# Neural-network predictions for known or invented materials

Calculations on Ca12Mg3AlZn2 [P2/m] with ML-r²SCAN yield a rigidity modulus of 13 GPa.

Calculations on In$_2$SeTa$_3$W$_{14}$ [Amm2] with ML-r²SCAN yield a rigidity modulus of 88 GPa.

With ML-r2SCAN+rVV10, we obtain for CsYCdTe3 [Cmcm] a rigidity modulus of 14 GPa.

With ML-r²SCAN, we obtain for Cd$_2$NaP$_3$Zn$_2$ [R$\bar{3}$m] a rigidity modulus of 31 GPa.

With ML-r2SCAN+rVV10, we obtain for K3Co14SnSb2Pd2 [Cm] a rigidity modulus of 25 GPa.

Calculations on SrYAu2Ge2 [P-3m1] with ML-r²SCAN yield a rigidity modulus of 40 GPa.

Calculations on Si4H16B2N2 [P-1] with ML-r2SCAN+rVV10 yield a rigidity modulus of 5 GPa.

With ML-r²SCAN, we obtain for GeO$_{12}$P$_3$Sb [R$\bar{3}$] a rigidity modulus of 57 GPa.